# A fitted model's guesses for materials that may not exist

| crystal | symmetry | functional | reflectance at the dip [%] |
|---|---|---|---|
| Y5Ti5Al10Cu12Au8 | No. 36 | ML-r2SCAN | 47.9 |
| TaZr4Sn6 | No. 121 | ML-r2SCAN | 46.5 |
| Ca3Y2ZnGaN2 | P4/mmm | ML-r2SCAN | 32.9 |
| ZrPd2AgAl2 | No. 164 | ML-r2SCAN | 40.7 |
| CsReCl6 | R-3 | ML-r²SCAN+rVV10 | 13.3 |
| Nd5NiS4 | No. 12 | ML-r2SCAN | 23.8 |
| Y3MnIn2 | P4mm | ML-r2SCAN | 46.4 |
| HfNb2 | No. 191 | ML-r2SCAN | 54.4 |
| CaNiLiP2 | No. 129 | ML-r2SCAN | 24.4 |
| Sc6In5Au | Cmmm | ML-r2SCAN | 44.8 |
| La3CoGa3Ge2 | No. 189 | ML-r2SCAN | 52.0 |
| ordered Ti5SnSb0.5As1.5 | No. 11 | ML-r2SCAN | 42.4 |
| MoZn2Cu | No. 123 | ML-r2SCAN | 47.3 |
| NiInGe | No. 216 | ML-r2SCAN | 47.0 |
| SrZn4Si12 | No. 204 | ML-r2SCAN | 50.3 |
| Ba2MoNi3Ge4 | P-4m2 | ML-r2SCAN | 41.0 |